Estimated by a model fitted to DFT

compound	theory	remark	work of separation [J/m²]
ThP (100) (Fm-3m)/HfSi2 (001) (Cmcm) stack	ML-predicted r²SCAN+rVV10	-	1.6
ZrCl2 (0001) (R3m)/Ba5Ta4O15 (0001) (P-3m1) stack	ML-predicted r²SCAN+rVV10	-	0.2
AgMg(110) on MgF2(100) (rutile structure)	ML-predicted r²SCAN+rVV10	this method failed a lab check: a work of adhesion's change between two substrates	0.4
Ir (111)–Sc-terminated ScB2 (0001) interface	ML-predicted r²SCAN+rVV10	this method has passed no lab check, and failed one on pairs that react	5.1
Bi2O2Se (103) (I4/mmm)/Nd2S3 (101) (Pnma) stack	ML-predicted r²SCAN+rVV10	-	0.8
Pt (100) (Fm-3m)/Co (100) (Fm-3m) stack	ML-predicted r²SCAN+rVV10	-	5.1
Rh (111) (Fm-3m)/V3Si (100) (Pm-3n) stack	ML-predicted r²SCAN+rVV10	-	5.7
CuAu3 (100) (Pm-3m)/ZrPtGe (100) (Pnma) stack	ML-predicted r²SCAN+rVV10	-	3.9
I4/mmm Sr4As2O(001) on R-3m Bi2Se3(0001)	ML-predicted r²SCAN+rVV10	-	0.6
Ir3Si4 (100) (Pnma)/Cd (0001) (P63/mmc) stack	ML-predicted r²SCAN+rVV10	-	1.8
K2SO4 (001) (Pnma)/SrTa2O6 (100) (Pnma) stack	ML-predicted r²SCAN+rVV10	-	0.8
NiAl (110) (Pm-3m)/AlInAs2 (112) (P-4m2) [zincblende (110)] stack	ML-predicted r²SCAN+rVV10	this method failed a lab check: work of separation	1.6
Mo5Si3 (100) (I4/mcm)/MgCN2 (01-12) (R-3m) stack	ML-predicted r²SCAN+rVV10	this method failed a lab check: work of separation	1.1
GdScO3 (100) (Pnma)/LaN (100) (Fm-3m) stack	ML-predicted r²SCAN+rVV10	-	1
P-3m1 Ti2O(01-11) on F-43m ZnSe(100)	ML-predicted r²SCAN+rVV10	this method failed a lab check: work of separation	1.7
P-31m Ta2N(10-10) on Pnma PtSi(100)	ML-predicted r²SCAN+rVV10	-	3.6
Cd(0001) on GeO2(100) (rutile structure)	ML-predicted r²SCAN+rVV10	this method failed a lab check: a work of adhesion's change between two substrates	0.5
MgF2 (101) (P42/mnm)/Te2O5 (10-1) (P21) stack	ML-predicted r²SCAN+rVV10	-	1.1
YGe3 (021) (Cmcm)/ZnSe (110) (F-43m) stack	ML-predicted r²SCAN+rVV10	this method failed a lab check: work of separation	0.8
ZrRu (100) (Pm-3m)/Lu (10-11) (P63/mmc) stack	ML-predicted r²SCAN+rVV10	-	5.2
La (0001) (P63/mmc)/YGa2 (0001) (P6/mmm) stack	ML-predicted r²SCAN+rVV10	-	2.7
Pd3S (001) (Cmcm)/TaNi3 (010) (Pmmn) stack	ML-predicted r²SCAN+rVV10	-	4.5
SiC (100) (F-43m)/PbTiO3 (210) (P4mm) stack	ML-predicted r²SCAN+rVV10	-	3.8
VIr3 (110) (Pm-3m)/Cu2ZnGeS4 (110) (I-42m) stack	ML-predicted r²SCAN+rVV10	this method failed a lab check: work of separation	2